Calculated results with some random noise added

Task: estimate the approximate DFT-HSE06 result for S on As's site next to a vacancy of As in CuAu-I ordered InGaAs2 [P-4m2] (an ordered alloy).
Answer: pair binding energy for EF at the CBM (positive = bound) -0.03 eV

Task: estimate the approximate DFT-HSE06 result for the tantalum–zirconium complex (Ta_Hf–Zr_Hf) in o-hafnia [Pca21, No. 29] (remark: some electrons of Ta_Hf–Zr_Hf(-4) may be the host's own; some electrons of Ta_Hf–Zr_Hf(-5) may be the host's own; Ta_Hf–Zr_Hf(-5) may not be converged).
Answer: (4-/5-) level relative to the valence band maximum 6.28 eV

Q: What does approximate DFT-r2SCAN give for B migration by the interstitial mechanism in Si3N4 [P63/m] (β-phase, charge -1)?
A: The Em along [0 0 1] is 1.27 eV.

Task: estimate the approximate DFT-HSE06 result for C on O's site next to Zn on Al's site in α-Al2O3 [R-3c].
Answer: (+/-) level's depth below the conduction band minimum 4.94 eV

Task: estimate the approximate DFT-HSE06 result for the phosphorus–tin complex (P_Si–Sn_Si) in alpha-quartz silica.
Answer: pair binding energy for P_Si[+] + Sn_Si[-] -> (P_Si-Sn_Si)[0] (positive = bound) 1.76 eV

Q: What does approximate DFT-HSE06 give for Na on Zn's site next to a vacancy of Zn in zinc-blende ZnS [F-43m] (remark: Na_Zn–v_Zn can rearrange into a lower defect)?
A: The pair binding energy for Na_Zn[-] + V_Zn[0] -> (Na_Zn-V_Zn)[-] (positive = bound) is 1.18 eV.

Task: estimate the approximate DFT-HSE06 result for diffusion of interstitial silicon in tetragonal STO (4+ charge state).
Answer: barrier to long-range migration in three dimensions 1.2 eV

Q: What does approximate DFT-r2SCAN give for diffusion of interstitial antimony in zinc-blende indium phosphide (1+ charge state)?
A: The barrier to long-range migration in three dimensions is 1.12 eV.